orthorhombic Ti₅ZnB₄N (No. 47) by ML-r²SCAN -> estimated band gap 0.0 eV
ordered CuSe$_{0.5}$S$_{0.5}$ (I$\bar{4}$2d, no. 122) by ML-r²SCAN -> estimated band gap 0.0 eV
Co$_{2}$Ga$_{2}$O$_{5}$ (R3m, no. 160) by ML-r²SCAN -> estimated band gap 0.3 eV
Na$_{2}$Li$_{3}$Cl$_{8}$ (C2/m, no. 12) by ML-r2SCAN+rVV10 -> estimated band gap 0.0 eV